# Neural-network predictions for materials that may not exist

With ML-r2SCANh, we obtain for Na2CaAl2ZnN4 [P-1] (remark: without LO-TO splitting) a highest optical phonon frequency at Γ of 752 cm-1. Calculations on an α-MoGe2(001) contact on tetragonal AlInP2(001) [zincblende (100)] with ML-r2SCAN+rVV10 with HSE06 band edges (remark: this method failed a lab check) yield an n-type SBH of 1.13 eV. With ML-r2SCAN+rVV10, we obtain for the (010) surface of Sr5N2Te2 [Pbam] a γ_surf of 0.72 J m-2. Calculations on amorphous Si0.34As0.53Te0.13 with ML-r2SCAN+rVV10 (remark: a learned potential made the glass) yield a density of 4.13 g/cm^3. With ML-DFT-r2SCAN, we obtain for a (001)-oriented surface of Li2Zn3O4 [P-4m2] a γ_surf of 0.94 J m-2. With ML-DFT-r2SCAN, we obtain for amorphous Al58Si22Cu20 oxynitride with 17% N (remark: a learned potential made the glass) a static dielectric constant of 8.7. Calculations on amorphous Si0.81Sc0.19O1.905 with ML-DFT-r2SCAN (remark: a learned potential made the glass) yield an estimated Eg (with band tails) of 4.50 eV. With ML-r2SCAN+rVV10 with HSE06 band edges, we obtain for Ag in an interstitial position (Ag_i) in Cs2Ni3S4 [P63/mmc] (Δμ at the growth limit of lowest defect ΔHf) (remark: further charges may be stable) a formation energy (EF = Eg/2) of 1.65 eV.